Surrogate-model predictions

hexagonal La$_{2}$O$_{3}$, strontium–magnesium defect pair (SrLa–MgLa)
functional: surrogate HSE06
association energy (> 0 is attractive) for neutral defects: 0.77 eV

wurtzite BeO, chromium–vacancy defect pair ($\mathrm{Cr_{i}}$–$\mathrm{V_{O}}$)
functional: ML-HSE06
remark: shallow levels aren't counted
trap level E$_{t}$ − E$_{v}$ (-3/-2): 9.13 eV

zinc-blende ZnSe, migration of the $\mathrm{Be_{Zn}}$–$\mathrm{V_{Zn}}$ pair, q = -2
functional: ML-predicted r2SCAN
migration barrier: 1.55 eV

ceria (CeO2) [Fm-3m], Ga on Ce's site next to Mn on Ce's site
functional: surrogate HSE06
remark: shallow levels aren't counted
trap level E$_{t}$ − E$_{v}$ (-1/0): 1.33 eV

β-Ga$_{2}$O$_{3}$ [#12], molybdenum–calcium defect pair (MoGa–CaGa)
functional: ML-HSE06
association energy (> 0 is attractive) for neutral defects: 2.9 eV

ordered Hf$_{0.5}$Zr$_{0.5}$O$_{2}$ [#7], cadmium–beryllium defect pair (CdZr–BeHf), atomically ordered alloy
functional: surrogate HSE06
association energy (> 0 is attractive) for Fermi level at the host's own trapped hole's level: 1.16 eV

θ-Al2O3 [C2/m], F on O's site next to S on O's site
functional: ML-estimated HSE06
association energy (> 0 is attractive) for neutral defects: 0.47 eV

GaSb [F-43m], S migration by the interstitial mechanism, zinc-blende, charge 0
functional: ML-estimated r2SCAN
migration barrier: 0.75 eV

4H-SiC [P63mc], F on C's site next to Se on Si's site
functional: ML-estimated HSE06
association energy (> 0 is attractive) for ($\mathrm{F_{C}}$-$\mathrm{Se_{Si}}$)$^{-1}$ from $\mathrm{F_{C}}^{-1}$ + $\mathrm{Se_{Si}}^{0}$: 2.96 eV

HfO2 [Pca21], Fe on Hf's site next to La on Hf's site
functional: estimated HSE06
association energy (> 0 is attractive) for E$_{F}$ at midgap: 0.06 eV

wurtzite AlN [P63mc], Mg on Al's site next to Sn on Al's site
functional: ML-HSE06
remark: shallow levels aren't counted
trap level E$_{t}$ − E$_{v}$ (-2/0): 4.96 eV

ordered zinc-blende In$_{0.5}$Ga$_{0.5}$As, diffusion of interstitial strontium, q = +2
functional: ML-predicted HSE06
migration barrier: 1.24 eV

wurtzite GaN, manganese–silver defect pair (MnGa–AgGa)
functional: ML-predicted HSE06
remark: shallow levels aren't counted
trap level E$_{t}$ − E$_{v}$ (-2/-1): 1.93 eV

h-BN [#194], germanium–iron defect pair (GeB–FeB)
functional: ML-predicted HSE06
association energy (> 0 is attractive) for ($\mathrm{Fe_{B}}$-$\mathrm{Ge_{B}}$)$^{-1}$ from $\mathrm{Fe_{B}}^{-1}$ + $\mathrm{Ge_{B}}^{0}$: 0.71 eV

hafnon (HfSiO$_{4}$), iron–silicon defect pair ($\mathrm{Fe_{i}}$–$\mathrm{Si_{Hf}}$)
functional: estimated HSE06
association energy (> 0 is attractive) for ($\mathrm{Si_{Hf}}$-$\mathrm{Fe_{i}}$)$^{-2}$ from $\mathrm{Si_{Hf}}^{-2}$ + $\mathrm{Fe_{i}}^{0}$: 1.62 eV

indium gallium zinc oxide (InGaZnO$_{4}$) [#10], potassium–titanium defect pair ($\mathrm{K_{i}}$–$\mathrm{Ti_{Ga}}$), atomically ordered alloy
functional: ML-HSE06
association energy (> 0 is attractive) for ($\mathrm{Ti_{Ga}}$-$\mathrm{K_{i}}$)$^{+2}$ from $\mathrm{Ti_{Ga}}^{+1}$ + $\mathrm{K_{i}}^{+1}$: -0.26 eV

alpha-Ge, carbon–tin defect pair ($\mathrm{C_{i}}$–$\mathrm{Sn_{Ge}}$)
functional: ML-predicted HSE06
association energy (> 0 is attractive) for E$_{F}$ at the CBM: 0.16 eV

bixbyite Y$_{2}$O$_{3}$, migration of the $\mathrm{Hf_{Y}}$–$\mathrm{V_{Y}}$ pair, q = -2
functional: ML-estimated r2SCAN
migration barrier: 3.19 eV

rhombohedral TaLiO$_{3}$, diffusion of interstitial cobalt, q = +1
functional: ML-estimated r2SCAN
migration barrier: 1.3 eV

zinc-blende GaAs, niobium–molybdenum defect pair (NbGa–MoGa)
functional: ML-estimated HSE06
remark: shallow levels aren't counted
trap level E$_{t}$ − E$_{v}$ (0/+1): 0.75 eV

C [Fd-3m], In on C's site next to interstitial Ni
functional: ML-estimated HSE06
association energy (> 0 is attractive) for ($\mathrm{In_{C}}$-$\mathrm{Ni_{i}}$)$^{-1}$ from $\mathrm{In_{C}}^{-1}$ + $\mathrm{Ni_{i}}^{0}$: 0.96 eV

cubic BAs [#216], nitrogen–chlorine defect pair ($\mathrm{N_{i}}$–$\mathrm{Cl_{i}}$)
functional: surrogate HSE06
remark: shallow levels aren't counted
trap level E$_{t}$ − E$_{v}$ (-1/0): 1.72 eV

fcc Au, migration of the $\mathrm{C_{Au}}$–$\mathrm{V_{Au}}$ pair
functional: estimated r2SCAN
migration barrier: 0.44 eV

2H-MoS2 [P63/mmc], K on Mo's site next to Na on Mo's site
functional: ML-estimated HSE06
association energy (> 0 is attractive) for E$_{F}$ at midgap: 1.81 eV